Sr6Ni5O15 (space group R32); ML-r2SCAN+U; elastic shear modulus: 57 GPa